Estimates for ideal, clean interfaces

When a tetragonal MnPd (001)/TiSi$_{2}$ (010) (Fddd) stack is calculated with ML-r2SCAN+rVV10, the W$_{sep}$ is 3.14 J/m^2.